Properties predicted by machine learning for possibly hypothetical materials (not simulated directly):

With ML-r2SCAN+rVV10, we obtain for Im-3m K(111) on P21/c LaVO4(001) (remark: this method failed a lab check) a work of separation (WoS) of 0.7 J m⁻².
Calculations on P-3m1 La2O3(0001) on F-43m ZnS(110) with ML-r2SCAN+rVV10 (remark: this method failed a lab check) yield a work of separation (WoS) of 1.0 J m⁻².
With ML-r2SCAN+rVV10, we obtain for a SrO(100)/Ca₄Bi₂O(001) junction (remark: this method failed a lab check) a work of separation (WoS) of 0.7 J m⁻².
With ML-r2SCAN+rVV10, we obtain for a PtP₂(110)/InAs(110) junction (remark: this method failed a lab check) a work of separation (WoS) of 1.4 J m⁻².
With ML-r2SCAN+rVV10, we obtain for Pnma SrZnO2(001) on P63/mmc GaS(0001), fit 2 (remark: this method failed a lab check) a work of separation (WoS) of 0.4 J m⁻².
Calculations on a 1T'-MoTe₂(001)/cubic GeTe(110) junction with ML-r2SCAN+rVV10 (remark: this method failed a lab check) yield a work of separation (WoS) of 0.3 J m⁻².
With ML-r2SCAN+rVV10, we obtain for a ZrSi₂(021)/Zn₂PN₃(100) junction (remark: this method failed a lab check) a work of separation (WoS) of 1.5 J m⁻².
Calculations on a KNO₃(11-20)/KrF₂(101) junction with ML-r2SCAN+rVV10 (remark: this method failed a lab check) yield a work of separation (WoS) of 0.3 J m⁻².